Values estimated by a neural network for real and hypothetical materials (not first-principles results):

Crystal	Space group	Theory	Result
monoclinic MgGeAsP	Cc	ML-r2SCAN+rVV10	mh* 0.39 m0
tetragonal TlRb4Br6	P4/mnc	ML-r2SCAN+rVV10, without spin-orbit coupling, averaged at 300 K, over all directions	average hole effective mass 1.67 m0